| Crystal | Space group | Theory | Photon energy at which the direct absorption coefficient reaches 10 μm⁻¹ [eV] |
|---|---|---|---|
| V₂RaK₂O₇ | I4/mmm | ML-r²SCAN shifted to the HSE06 gap | 3.89 |
| Pb₃Al₆Na₈K₄Se₁₈ | P2₁ | ML-r²SCAN+rVV10 shifted to the HSE06 gap | 3.57 |
| Hf7ZrB8O24 | P-1 | ML-r²SCAN+U shifted to the HSE06 gap | 2.17 |
| BiSr₃O₃H₃ | Pnma | ML-r²SCAN+rVV10 shifted to the HSE06 gap | 4.23 |
| Cd₃ZnRbSb₃ | Pmm2 | ML-r²SCAN+rVV10 shifted to the HSE06 gap | 1.70 |
| V₄Nb₆Mg₅O₂₀ | Pbcn | ML-r²SCAN shifted to the HSE06 gap | 2.18 |
| SrGa₂Se₄O₁₂ | P4₂/m | ML-r²SCAN shifted to the HSE06 gap | 5.97 |
| CdNaCl₃ | P2₁/m | ML-r²SCAN+rVV10 shifted to the HSE06 gap | 5.88 |
| NiCa₂H₄ | Pmmn | ML-r²SCAN shifted to the HSE06 gap | 2.30 |
| Rb2Zr2ZnNiF14 | P2/c | ML-r²SCAN shifted to the HSE06 gap | 8.16 |
| Hf2TiV6O21 | P2/m | ML-r²SCAN shifted to the HSE06 gap | 4.19 |
| IrNa₄SbO₆ | C2 | ML-r²SCAN+rVV10 shifted to the HSE06 gap | 4.25 |
| Bi₂BaO₄ | R3̄m | ML-r²SCAN+rVV10 shifted to the HSE06 gap | 3.84 |
| Ra5Sb3O12F | P21 | ML-r²SCAN+U shifted to the HSE06 gap | 5.56 |
| CuRbTeS₃ | Pmn2₁ | ML-r²SCAN+rVV10 shifted to the HSE06 gap | 2.47 |
| InCs₃I₄ | Cmmm | ML-r²SCAN+rVV10 shifted to the HSE06 gap | 4.10 |
| UY₂Rb₂Se₆ | C2/m | ML-r²SCAN+rVV10 shifted to the HSE06 gap | 3.91 |
| C₅H₆N₂O₅ | P1̄ | ML-r²SCAN+rVV10 shifted to the HSE06 gap | 4.14 |
| VNbCu₆Te₈ | P4̄2m | ML-r²SCAN+rVV10 shifted to the HSE06 gap | 2.02 |
| AgNa₂SbS₃ | R3m | ML-r²SCAN shifted to the HSE06 gap | 3.02 |
| Cu₂MnY₆Li₃Na₆O₁₈ | P1̄ | ML-r²SCAN shifted to the HSE06 gap | 3.62 |
| C12H12Cu2N2F10 | P-1 | ML-r²SCAN+rVV10 shifted to the HSE06 gap | 5.43 |
| Lu2PbOF4 | Cc | ML-r²SCAN+U shifted to the HSE06 gap | 3.30 |
| C₈H₁₀ClNO₃ | P1̄ | ML-r²SCAN shifted to the HSE06 gap | 3.94 |